Approximate values: calculated results with some random noise added.

For the Mo Σ11(332) GB co-doped with C (interstitial site 3 plus loose substitutional site) and O (tight substitutional site), the segregation energy per point defect expected from approximate r²SCAN is about -1.2 eV.
Q: What is the approximate HSE06 (0/2-) defect level above the top of the valence band for a carbon-on-oxygen substitution adjacent to a vacant oxygen site in HfO2 (hafnium oxide) (Pca2_1)? A: 4.9 eV.
Estimated dopant energy difference (Si0.5Ge0.5 interior minus Si interior) for substitutional Mg on Ge or Si sites at the Si0.5Ge0.5/Si(001) interface (areal density 1.69 × 10¹⁴ cm⁻²) (remark: the alloy is an ordered stand-in) (approximate HSE06): about -0.56 eV.
The valence band offset ΔEv (positive if lower in MgTe) that approximate r²SCAN+rVV10 with HSE06 band edges assigns to I4/mmm La2O2Te(101) on P63mc MgTe(10-10) is about 0.3 eV.
Entry for a Hg2GeSe4 (001)/NaCl (100) stack: approximate r²SCAN+rVV10 with HSE06 band edges valence band offset ΔEv (positive if lower in NaCl) = 2.19 eV.
According to approximate r²SCAN, the solute energy difference (germanium interior minus silicon interior) for S substituting for Ge or Si at the Ge/Si(110) heterointerface (areal density 1.59 × 10¹⁴ cm⁻²) equals about -0.09 eV.
Our approximate r²SCAN+rVV10 estimate of the unrelaxed work of separation W_sep for the Al (111)/monolayer arsenene contact is about 0.09 J m⁻².
The approximate HSE06 functional places the association energy (neutral pair from neutral constituents, positive if bound) for P on In's site next to a vacancy of In in zinc-blende InP (F-43m) (remark: P_In–v_In can rearrange into a lower defect; v_In(0) can rearrange into a lower defect; the host may rearrange around v_In(0); v_In can rearrange into a lower defect) at about 2.3 eV.
The predicted segregation energy at the most favorable site for tungsten containing dissolved arsenic at 550 kelvin, using approximate r²SCAN, is -2.39 eV.
The approximate HSE06 result for the association energy (neutral pair from neutral constituents, positive if bound) of F on N's site next to O on N's site in wurtzite GaN (P63mc) is 0.51 eV.
The approximate r²SCAN data give the free energy change per solute atom on segregation from the bulk to grain boundaries for molybdenum containing dissolved bismuth at 450 kelvin as about -1.85 eV.
